{"formula": "Ni2Zn2Al (101) surface", "sg": "Imma, no. 74", "xc": "ML-r2SCAN meta-GGA", "γ_surf [J/m2]": 1.7}
{"formula": "AgMgAlSe3 (010) surface", "sg": "Cm, no. 8", "xc": "ML-r2SCAN+rVV10", "γ_surf [J/m2]": 0.5}
{"formula": "Ca2Pt3 (110) surface", "sg": "Immm, no. 71", "xc": "ML-r2SCAN meta-GGA", "γ_surf [J/m2]": 1.1}
{"formula": "Cd4ZnS5 (010) surface", "sg": "Cmc2_1, no. 36", "xc": "ML-r2SCAN+rVV10", "γ_surf [J/m2]": 0.5}